## cubic Nb₃Sb₂Te₅ [I-43m], Ge at the Te position
ML-DFT-HSE06 results
remark: further charges may be stable
E(+1/0) - E_VBM: 0.29 eV

## tetragonal AgSr₂AlBi₂H₂(112) [P-4m2]
ML-DFT-r2SCAN results
ionisation energy: 3.92 eV

## rhombohedral Ti₃Ta₃Pd₇ [R3]
ML-DFT-r2SCAN results
formation energy: -0.40 eV per atom

## triclinic Fe₁₂Ir₄RuRh₂(01-1) [P-1]
ML-DFT-r2SCAN results
E_surf: 2.46 J m⁻²

## CdZnTe₂ (110)–VH₂ interface
ML-DFT-r2SCAN results
interface energy per unit area: 1.18 J m⁻²

## LaScFe5CoB6 [P6/mmm], (20-21) surface
ML-DFT-r2SCAN results
E_surf: 2.11 J m⁻²

## Sc₃Zn/a-ZrO₂ gate stack
ML-DFT-r2SCAN results
remark: a learned potential made the glass
unrelaxed W_ad: 4.66 J m⁻²

## a-Hf₀.₆Zr₀.₄O₁.₄₅N₀.₃₆ on 1L-MoS₂
ML-r2SCAN with hybrid band edges results
remark: a learned potential made the glass; this method failed a lab check
ΔE_c (Hf₀.₆Zr₀.₄O₁.₄₅N₀.₃₆ relative to MoS₂): 1.80 eV

## cubic Ag₃NbS₄ [P-43m], As at the S position
ML-r2SCAN+rVV10 with HSE06 band edges results
remark: further charges may be stable
E(0/-1) - E_VBM: 1.03 eV

## tetragonal CaZnO₂ [P4/mmm]
ML-r2SCAN+rVV10 results
predicted E_g: 1.03 eV

## face-centered tetragonal In, dilute limit of Mg doping
ML-DFT-r2SCAN results
heat of solution with respect to the pure elemental solute: -0.02 eV

## rhombohedral Li₅InSn(11-20) [R3m]
ML-RPBE results
DFT-RPBE adsorption energy E_ads of N: -0.11 eV